# Neural-network predictions for real and hypothetical materials (not simulated directly)

Sr2HoTaO6 (P21/c) by ML-r2SCAN (remark: 4f levels left out) → estimated Eg 4.44 eV